Output of a DFT surrogate (not first-principles results)

Li2CO3(001) (zabuyelite type) covered by Cd(0001) was studied in ML-r2SCAN+rVV10 (remark: this method failed a lab check), where its work of separation equals 0.3 J/m².
Within ML-r2SCAN+rVV10, WO3(−101) (monoclinic tungsten trioxide type) covered by Rh(111) (remark: this method failed a lab check) is found to have a work of separation of 0.7 J/m².
NiSi2(110) (fluorite type) covered by Ag(111) was studied in ML-r2SCAN+rVV10 (remark: this method failed a lab check), where its work of separation equals 2.1 J/m².
Within ML-r2SCAN+rVV10, MoB2(10−14) (rhombohedral MoB2 type) covered by Pt(111) (remark: this method failed a lab check) is found to have a work of separation of 4.0 J/m².